Predictions of a model fitted to DFT (not first-principles results)

At the ML-r2SCAN with hybrid band edges level, Dy0.6Si0.4O1.46N0.16 on top of 4H-SiC (remark: a learned potential made the glass; this method failed a lab check; 4f levels left out) shows an electron barrier of 1.23 eV.
According to ML-r2SCAN with HSE06 band edges, the Hf2Ni/In2AsP(001) interface (remark: this method failed a lab check) has an electron barrier of -0.06 eV.